Machine-learning estimates, not calculations

{"formula": "monoclinic HfO₂", "case": "As(Hf)-C(O)", "xc": "ML-HSE06 hybrid DFT", "binding energy Eb (As(Hf) (q = +1) + C(O) (q = +2) ⇌ (As(Hf)-C(O)) (q = +3), > 0 is attractive) [eV]": 2.84}